# A fitted model's guesses for real and hypothetical materials

| compound | space group | theory | T_Debye [K] |
|---|---|---|---|
| SiF6Cu | #123 | ML-r²SCAN | 405 |
| Sr2Sc3In | #8 | ML-r²SCAN | 239 |
| Ca9Zn4N | #87 | ML-r²SCAN | 228 |
| Mg6CoPdRh | Cmm2 | ML-r²SCAN | 368 |
| LaRu2Al10 | #63 | ML-r²SCAN | 531 |
| BaSr5CaSi2AuN7 | #36 | ML-r²SCAN | 324 |
| Y16ThTe7P2Pt6 | Cc | ML-r²SCAN+rVV10 | 250 |
| ScHf5Fe6 | Immm | ML-r²SCAN | 385 |
| YRuVB2 | #119 | ML-r²SCAN | 492 |
| LiMgZnN3 | P-62m | ML-r²SCAN | 626 |
| BiCoO3 (bismuth cobaltate) | #148 | ML-r²SCAN+U | 285 |
| La2Pu2Nb4BiO18 | #12 | ML-r²SCAN | 420 |
| GeTe2 (germanium ditelluride) | #11 | ML-r²SCAN+rVV10 | 161 |
| AgY4Se8 | #166 | ML-r²SCAN+rVV10 | 180 |
| V3PdPt4 | #47 | ML-r²SCAN | 372 |
| KMoO2 | #2 | ML-r²SCAN | 469 |
| Na2Cu2AsO6 | #15 | ML-r²SCAN | 441 |
| Rb2MgTa2I2O12 | #4 | ML-r²SCAN | 309 |
| MgNiCuIn | #216 | ML-r²SCAN | 340 |
| Y4AsSe2 | #166 | ML-r²SCAN+rVV10 | 307 |
| Zr2Al4Cr3Ni7 | #141 | ML-r²SCAN | 482 |
| Ca8As8Pd8Au | #164 | ML-r²SCAN | 272 |
| Tl6MnSe4 | #186 | ML-r²SCAN+rVV10 | 112 |
| Zr5HgCdPbB8 | #156 | ML-r²SCAN | 465 |
| HoRe2 | P41212 | ML-r²SCAN | 228 |
| Ti7O8 | #139 | ML-r²SCAN | 725 |
| SrNi2(VO4)2 | #2 | ML-r²SCAN+U | 466 |
| NbP | Cmcm | ML-r²SCAN | 533 |
| Ir2AuSn4 | R-3m | ML-r²SCAN | 220 |
| Zr6MnSe2 | #189 | ML-r²SCAN | 351 |
| V2Ir3Pt4 | C2/m | ML-r²SCAN | 375 |
| Sr2PuGaAg4F16 | #2 | ML-r²SCAN | 239 |